Machine-learning estimates, not calculations

## Sr₃P₄ (100) covered by YP (100)
estimated r2SCAN+rVV10 results
remark: this method failed a lab check: work of separation
ideal work of separation: 1.16 J/m²

## I4/mmm WSi2(101) on P6/mmm ZrB2(11-20)
estimated r2SCAN+rVV10 results
ideal work of separation: 3.55 J/m²